Task: estimate the ML-r2SCAN+rVV10 result for amorphous Ni43Si35Ti22 oxide (remark: a learned potential made the glass).
Answer: formation energy E$_f$ -2.61 eV atom⁻¹

Q: What does ML-r2SCAN+rVV10 give for Cs$_2$AgSbI$_6$ (cesium silver antimony iodide) [P3, No. 143]?
A: The m$_h$ is 0.60 m_0.

Task: estimate the ML-r2SCAN+rVV10 result for LiLu$_6$Sn$_2$N$_9$ [P$\bar{3}$1m, No. 162].
Answer: bulk modulus 169 GPa

Q: What does ML-r2SCAN+rVV10 give for ordered GeSe$_{0.5}$S$_{1.5}$ [P4$_2$/nmc, No. 137]?
A: The bulk modulus is 27.5 GPa.

Q: What does ML-r2SCAN+rVV10 with HSE06 band edges give for pyrochlore La$_2$Zr$_2$O$_7$(110) grown on trigonal BaMg$_2$As$_2$(0001)?
A: The VBO (La$_2$Zr$_2$O$_7$ relative to BaMg$_2$As$_2$) is -3.29 eV.

Q: What does ML-r2SCAN+U and HSE06 give for Mg$_2$CoF$_6$ [P4$_2$/mnm, No. 136]?
A: The static dielectric constant κ is 5.31.

Task: estimate the ML-DFT-r2SCAN result for a neutral Si vacancy in HfAl3Si [P42/nmc] (Si-rich).
Answer: formation energy E$_f$ 1.07 eV

Q: What does ML-r2SCAN+rVV10 with HSE06 band edges give for Pm-3m BaNbO3(110) on C2/m As2Te3(001) (remark: this method failed a lab check)?
A: The Schottky barrier Φ$_n$ is -0.10 eV.

Q: What does an ML model of the study of adsorption in HSE06 (starting from r2SCAN's structures) give for the (211) surface of AlHf4N3 [Cmce]?
A: The energy of oxygen adsorption with the Heyd–Scuseria–Ernzerhof (HSE06) functional is -2.83 eV.

Q: What does ML-r2SCAN+U give for YMo$_{19}$O$_{59}$ [P1, No. 1] (remark: without LO-TO splitting)?
A: The highest phonon wavenumber at q = 0 (without LO–TO splitting) is 1070 cm^-1.

Task: estimate the ML-DFT-r2SCAN result for a dilute P solute in Re [P63/mmc].
Answer: solution enthalpy referenced to the pure solute element 0.73 eV

Task: estimate the ML-DFT-r2SCAN result for CrAs$_4$ [C2/c, No. 15].
Answer: intrinsic resistivity at 300 K 87 micro-ohm cm

Q: What does ML-RPBE give for La$_2$YAlNi$_2$Ge(110) [Pnnm, No. 58]?
A: The energy of sulfur adsorption with the revised Perdew–Burke–Ernzerhof (RPBE) functional is -2.98 eV.

Q: What does ML-DFT-r2SCAN give for BaGaB$_4$H$_3$O$_{10}$ [Ccc2, No. 37] (at 300 kelvin)?
A: The lattice thermal conductivity κ$_{pure}$ of isotopically pure material is 2.48 W/m-K.

Task: estimate the ML-DFT-r2SCAN result for ordered Mg$_{0.5}$Zn$_{0.5}$CrPtO$_6$ [P3m1, No. 156].
Answer: bare plasma frequency ω$_{pl}$ 0.96 eV

Q: What does ML-r2SCAN+rVV10 give for C$_6$H$_8$CuN$_6$O$_8$ [P2$_1$/c, No. 14]?
A: The G-modulus is 11.4 GPa.